compound	symmetry	theory	permittivity at 633 nm (ε2)
IrFe2	Cmce	ML-DFT-r2SCAN	24
hexagonal Sc3NiIn5	P-62m, No. 189	ML-DFT-r2SCAN	21
MoRuSi	Pnma	ML-DFT-r2SCAN	32
U2Ti3Si4	P21/c	ML-DFT-r2SCAN	19
hexagonal LaNiGe	P6_3/mmc, No. 194	ML-DFT-r2SCAN	11
monoclinic Ca3Rh4Ge2	C2/m, No. 12	ML-DFT-r2SCAN	15
tetragonal Ba2MgAg2P3Ir2	P-4m2, No. 115	ML-DFT-r2SCAN	9
rhombohedral Ca2PdIn	R3m, No. 160	ML-r2SCAN+rVV10	7
monoclinic HfMn3AlZn12Fe2	C2, No. 5	ML-DFT-r2SCAN	24
trigonal Sc8Zn8Ag16AsRu2	P-3m1, No. 164	ML-DFT-r2SCAN	16
Ti4Zn	I4/mmm	ML-DFT-r2SCAN	20
monoclinic Ca9Mg4Sc3Ga8	P2/m, No. 10	ML-DFT-r2SCAN	18
cubic Ta2Cr3Cu10O20	Fd-3m, No. 227	ML-r2SCAN+U	3
tetragonal TiScSe4	P4_122, No. 91	ML-r2SCAN+rVV10	10
tetragonal La2SnGe2	P4/mbm, No. 127	ML-DFT-r2SCAN	22
CrHfNiRu	Pmmm	ML-DFT-r2SCAN	27
Y4Mg3Ga	P4/mmm	ML-DFT-r2SCAN	19
Sc2BiC	Pbcm	ML-r2SCAN+rVV10	16
Sr2Pd5Ga4	Immm	ML-DFT-r2SCAN	13
Sr3Ca4Zn	P4/mmm	ML-DFT-r2SCAN	5
orthorhombic Sr3V2Pd9	Immm, No. 71	ML-DFT-r2SCAN	20
tetragonal Ba2Au5Ag3	P-4m2, No. 115	ML-DFT-r2SCAN	14
ScIn12Zn5	F-43m	ML-DFT-r2SCAN	25
orthorhombic Np2Mg4RhPd	Amm2, No. 38	ML-DFT-r2SCAN	20